Surrogate-model predictions

According to ML-r2SCAN+rVV10, Cmcm HfTe5(010) on R-3m Pt3Te4(0001) has a work of separation per unit area of 0.29 J m⁻². According to ML-r2SCAN+rVV10, the MoO<sub>2</sub>(100) (P4<sub>2</sub>/mnm)/ZrRu(100) (Pm-3m) interface has a work of separation per unit area of 3.63 J m⁻². At the ML-r2SCAN+rVV10 level, the Pd<sub>2</sub>Si(11-21) (P-62m)/LaGaO<sub>3</sub>(110) (Pnma) interface (remark: this method failed a lab check: work of separation) shows a work of separation per unit area of 1.17 J m⁻². At the ML-r2SCAN+rVV10 level, the ZrTe(10-10) (P-6m2)/TaN(10-10) (P-6m2) interface shows a work of separation per unit area of 0.44 J m⁻².